ML-r2SCAN+rVV10 predicts that C$_{11}$H$_{12}$O$_5$ (P1) has a mean electron effective mass of 6.5 m_e. ML-DD-RSH-CAM gives indium replacing cadmium in Ag$_2$CdSiTeSe$_3$ (Cm) (remark: further charges may be stable) a transition level above valence band (+1/0) of 1.35 eV. ML-r2SCAN+rVV10 with HSE06 band edges gives a Rh(100) contact to ML MoTe$_2$ (remark: this method failed a lab check) an electron barrier of 0.79 eV. ML-DFT (r2SCAN) predicts that K$_4$Nb$_2$Si$_8$O$_{23}$ (P-42m) has a shear modulus of 40.6 GPa. ML-r2SCAN+rVV10 gives the Pt$_2$Si(101) [I4/mmm]/Cr$_3$C$_2$(001) [Pnma] interface (remark: this method failed a lab check) a work of separation of 3.52 J/m². ML-DFT (r2SCAN) predicts that a neutral P vacancy in CdTe3As2P2 (P21) (P-rich) has a formation energy of 1.30 eV. ML-DFT (r2SCAN) gives PuGa (C2/m) a plasma frequency of 1.87 eV. ML-r2SCAN+rVV10 gives amorphous HfLaSiO$_x$ (Hf:La:Si = 60:34:6) (remark: a learned potential made the glass) a density of 7.86 g/cm³.